# Properties predicted by machine learning (not calculations)

When PdCu3 on an AlGaN2(000-1) substrate is calculated with ML-DFT (r2SCAN), the γ_int is 1.95 J/m^2.
We ran ML-DFT (r2SCAN) on ErAu on a 4H-SiC(0001) substrate and found that its γ_int is 1.49 J/m^2.
When CuZn on a ZnO(10-10) substrate is calculated with ML-DFT (r2SCAN), the γ_int is 1.15 J/m^2.
We ran ML-DFT (r2SCAN) on PdSi on a 3C-SiC(110) substrate and found that its γ_int is 2.02 J/m^2.